Surrogate-model predictions

crystal  theory  W_sep [J/m²]
Ibam Ba2ZnAs2(010) on P213 OsSi(100)  ML-predicted r2SCAN+rVV10  2.3
Ir3Si4 (100) on a BaAg5 (10-10) substrate  ML-predicted r2SCAN+rVV10  2.1